Surrogate-model predictions for known or invented materials (not first-principles results)

| formula | method | remark | result |
|---|---|---|---|
| SnSe(010) [Cmcm]/cubic GaAs(110) | ML-r²SCAN+rVV10 with HSE06 band edges | - | valence band offset ΔE<sub>v</sub> (positive if lower in GaAs) 0.24 eV |
| tetragonal BAsO<sub>4</sub>(100)/orthorhombic RuSb<sub>2</sub>(010) | ML-r²SCAN+rVV10 with HSE06 band edges | - | valence band offset ΔE<sub>v</sub> (positive if lower in RuSb<sub>2</sub>) -5.17 eV |
| I41/amd TiO2(101) on I-42d CuInSe2(110) | ML-r²SCAN+rVV10 with HSE06 band edges | - | valence band offset ΔE<sub>v</sub> (positive if lower in CuInSe<sub>2</sub>) -2.91 eV |
| Pmn21 Cu3AsS4(110) on R-3m KSmS2(0001) | ML-r²SCAN+rVV10 with HSE06 band edges | 4f levels left out | valence band offset ΔE<sub>v</sub> (positive if lower in KSmS<sub>2</sub>) -0.53 eV |
| cubic MgSe(100)/spinel ZnCr<sub>2</sub>O<sub>4</sub>(100) | ML-r²SCAN+rVV10 with HSE06 band edges | - | valence band offset ΔE<sub>v</sub> (positive if lower in ZnCr<sub>2</sub>O<sub>4</sub>) 1.23 eV |
| I4/mcm Ba3SiO5(110) on Pm-3m BaSnO3(100) | ML-r²SCAN+rVV10 with HSE06 band edges | - | valence band offset ΔE<sub>v</sub> (positive if lower in BaSnO<sub>3</sub>) 1.00 eV |
| 4H SiC(11-20)/cubic AlP(100) | ML-r²SCAN+rVV10 with HSE06 band edges | - | valence band offset ΔE<sub>v</sub> (positive if lower in AlP) -0.02 eV |
| orthorhombic InBr(010)/cubic Mg<sub>2</sub>Ge(111) | ML-r²SCAN+rVV10 with HSE06 band edges | - | valence band offset ΔE<sub>v</sub> (positive if lower in Mg<sub>2</sub>Ge) -0.97 eV |
| R3c BiAlO3(11-20) on R-3m CuAlO2(01-12) | ML-r²SCAN+rVV10 with HSE06 band edges | - | valence band offset ΔE<sub>v</sub> (positive if lower in CuAlO<sub>2</sub>) -1.92 eV |
| tetragonal Ba<sub>3</sub>SiO<sub>5</sub>(112)/ferroelectric orthorhombic ZrO<sub>2</sub>(110), fit 2 | ML-r²SCAN+rVV10 with HSE06 band edges | - | valence band offset ΔE<sub>v</sub> (positive if lower in ZrO<sub>2</sub>) 1.60 eV |
| tetragonal WO<sub>3</sub>(001)/monoclinic TaON(100) | ML-r²SCAN+rVV10 with HSE06 band edges | - | valence band offset ΔE<sub>v</sub> (positive if lower in TaON) -1.34 eV |
| tetragonal Sr<sub>3</sub>Ti<sub>2</sub>O<sub>7</sub>(001)/cubic RuGe(100) | ML-r²SCAN+rVV10 with HSE06 band edges | - | valence band offset ΔE<sub>v</sub> (positive if lower in RuGe) -2.45 eV |
| tetragonal Y<sub>2</sub>Ge<sub>2</sub>O<sub>7</sub>(001)/rhombohedral YOF(0001) | ML-r²SCAN+rVV10 with HSE06 band edges | - | valence band offset ΔE<sub>v</sub> (positive if lower in YOF) -0.53 eV |
| rhombohedral NaHoS<sub>2</sub>(0001)/4H SiC(10-10) | ML-r²SCAN+rVV10 with HSE06 band edges | 4f levels left out | valence band offset ΔE<sub>v</sub> (positive if lower in SiC) 0.63 eV |
| cubic AlP(110)/rock-salt LiF(100) | ML-r²SCAN+rVV10 with HSE06 band edges | - | valence band offset ΔE<sub>v</sub> (positive if lower in LiF) 5.69 eV |
| trigonal Ge<sub>2</sub>Sb<sub>2</sub>Te<sub>5</sub>(0001)/rhombohedral Bi<sub>2</sub>Te<sub>3</sub>(0001) | ML-r²SCAN+rVV10 with HSE06 band edges | - | valence band offset ΔE<sub>v</sub> (positive if lower in Bi<sub>2</sub>Te<sub>3</sub>) 0.66 eV |